These calculated values have been blurred a little, so none is exact

HfO2 [Pca21], S migration by the vacancy mechanism, polar orthorhombic, on O's site, paired with a vacancy of O, charge 0 by approximate r²SCAN (remark: At the highest saddle the closed shell isn't the lowest electronic state) -> E_m along [1 0 0] 2.67 eV